Machine-learning estimates, not calculations

When tetragonal NbTe$_4$(110) on orthorhombic Zr$_3$AlN(010) is calculated with ML-r2SCAN+rVV10, the work of separation is 3 J/m^2.
We ran ML-r2SCAN+rVV10 on tetragonal Pt$_2$Si(100) on tetragonal Bi$_2$OS$_2$(001) (remark: this method failed a lab check: work of separation) and found that its work of separation is 0.8 J/m^2.